Estimates, from a fitted model

Columns: ML-estimated bandgap [eV]; ML-estimated Debye temperature θ_D [K]
Pb0.62Zn0.38S (lead zinc sulfide) | 1.92 190
ClSb3Se8Sn4 | 0.92 180
KCu3NdSe4 (potassium copper neodymium selenide) | 1.37 210
KCuBr3 (potassium copper bromide) | 1.83 140
Rb2In4S7 (rubidium indium sulfide) | 2.60 190
NaBaF3 (sodium barium fluoride) | 10.09 350
H5HoO8Se2 | 5.11 300
KPb0.7Sn0.3Cl3 (potassium lead tin chloride) (Pnma, #62) | 3.32 170